Properties predicted by machine learning:

With ML-HSE06, we obtain for orthorhombic Ti6SiSn3Sb2Se20 in Cmmm a predicted band gap E_g of 0.2 eV.

Calculations on tetragonal CsAg3Ba4Al8Se16 in I-4 with ML-HSEsol yield a predicted band gap E_g of 2.3 eV.

With ML-G0W0 with spin-orbit coupling, we obtain for triclinic Mg4Be2Ge3Te8S4 in P-1 a predicted band gap E_g of 1.8 eV.

With ML-HSE06, we obtain for Sr2LaNbO6 in C2/m a predicted band gap E_g of 4.7 eV.

With ML-HSE06, we obtain for trigonal Ni3Ir3RhO in P3m1 a predicted band gap E_g of 0.0 eV.

With ML-HSE06+D3, we obtain for rhombohedral Er2SiBr2 in R-3m (remark: 4f levels left out) a predicted band gap E_g of 0.4 eV.

Calculations on orthorhombic CuScBaSe3 in Cmcm with ML-HSE06 yield a predicted band gap E_g of 1.4 eV.

With ML-HSE06, we obtain for trigonal Ba2DyNbO6 (barium dysprosium niobate) in P31m (remark: 4f levels left out) a predicted band gap E_g of 4.6 eV.

With ML-HSE06, we obtain for monoclinic Ba2DyBiO6 in C2/m (remark: 4f levels left out) a predicted band gap E_g of 3.6 eV.

Calculations on orthorhombic Ca2MgZn3SnS8 in P212121 with ML-HSE06 yield a predicted band gap E_g of 2.9 eV.

Calculations on Cs2LaBiS4 in P2/m with ML-HSE06 yield a predicted band gap E_g of 2.6 eV.

With ML-HSE06, we obtain for monoclinic Rb6I2Br3 in C2/m a predicted band gap E_g of 0.0 eV.

With ML-HSE06, we obtain for trigonal PbInPuCl6 in P-31c a predicted band gap E_g of 3.3 eV.

With ML-G0W0 with spin-orbit coupling, we obtain for As2GeS4 in R-3m a predicted band gap E_g of 0.9 eV.

Calculations on hexagonal ZrI2Cl3 in P63/mmc with ML-HSE06 yield a predicted band gap E_g of 1.3 eV.

Calculations on byströmite (magnesium antimonate) with ML-GW (G₀W₀@HSE06) yield a predicted band gap E_g of 4.4 eV.

With ML-HSE06, we obtain for orthorhombic Rb12I8BrCl3 in Cmce a predicted band gap E_g of 4.9 eV.

Calculations on monoclinic Ca3In2P4 in C2/c with ML-G0W0 with spin-orbit coupling yield a predicted band gap E_g of 2.0 eV.

With ML-PBE0, we obtain for rhombohedral K7Zr6F31 in R-3 a predicted band gap E_g of 9.2 eV.

Calculations on rhombohedral Sr3BeF8 in R-3m with ML-HSE06 yield a predicted band gap E_g of 9.0 eV.

With ML-HSE06, we obtain for Ra2Si3O8 in P21/c a predicted band gap E_g of 5.8 eV.

With ML-HSE06, we obtain for orthorhombic ZnCoFe2V2O10 in Pmn21 a predicted band gap E_g of 2.9 eV.

Calculations on triclinic MgCo3Ni3HgO8 in P-1 with ML-HSE06 yield a predicted band gap E_g of 2.1 eV.

With ML-HSE06, we obtain for tetragonal Sr2OF2 in I4/mmm a predicted band gap E_g of 4.5 eV.

With ML-HSE06, we obtain for hexagonal Gd2TaO5 in P63/mmc a predicted band gap E_g of 0.9 eV.

With ML-HSE06, we obtain for monoclinic K2Cr2SiS6 in C2/m a predicted band gap E_g of 2.9 eV.

Calculations on CaMn4FeSnO12 in I222 with ML-HSE06 yield a predicted band gap E_g of 1.6 eV.

Calculations on La2Au4ZnSi3 in P-4m2 with ML-HSE06 yield a predicted band gap E_g of 0.0 eV.

Calculations on LiNb2Cl6 in C2/m with ML-HSE06 yield a predicted band gap E_g of 0.9 eV.

With ML-HSE06, we obtain for Ra3Np2Fe2Bi2O14 in P1 a predicted band gap E_g of 2.5 eV.

With ML-HSE06, we obtain for triclinic Rb8Sn4Te10SeO in P-1 a predicted band gap E_g of 2.0 eV.

Calculations on triclinic Na7Ga7SbP7O30F8 in P-1 with ML-HSE06 yield a predicted band gap E_g of 5.6 eV.